Output of a DFT surrogate for known or invented materials

BaMg₂O₇Si₂ (110) (space group #15), from the bulk band edges by ML-DFT (r2SCAN) -> ionization potential 7.20 eV
MoO2 (space group I41/a), (112) surface, from the bulk band edges by ML-DFT (r2SCAN) -> ionization potential 5.71 eV
C₂CaCoO₆ (11̄1) (space group #2), from the bulk band edges by ML-hybrid DFT (HSE06) -> ionization potential 6.74 eV
Bi₃InTe₆ (101̄) (space group #8), from the bulk band edges by ML-r2SCAN+rVV10 -> ionization potential 5.03 eV
MoN₂ (molybdenum dinitride) (space group #227), (111)-oriented surface, from the bulk band edges by ML-DFT (r2SCAN) -> ionization potential 5.86 eV
Sb₂S₃ (antimony(III) sulfide) (space group #62), (001)-oriented surface, from the bulk band edges by ML-hybrid DFT (HSE06) -> ionization potential 5.87 eV
Br₆Rb₂Ru (001) (space group #12), from the bulk band edges by ML-hybrid DFT (HSE06) -> ionization potential 6.42 eV
CrO₅Sr₂ (001) (space group #12), from the bulk band edges by ML-DFT (r2SCAN) -> ionization potential 5.90 eV
CaZn2P2 (space group P-3m1), (0001) surface, from the bulk band edges by ML-hybrid DFT (HSE06) -> ionization potential 4.75 eV
AgInO2 (space group P63/mmc), (21-30) surface, from the bulk band edges by ML-DFT (r2SCAN) -> ionization potential 5.36 eV
HgS₄Sb₂ (201) (space group #12), from the bulk band edges by ML-r2SCAN+rVV10 -> ionization potential 5.58 eV
Ge₉K₄Sn₁₂Zn₂ (102) (space group #131), from the bulk band edges by ML-hybrid DFT (HSE06) -> ionization potential 4.00 eV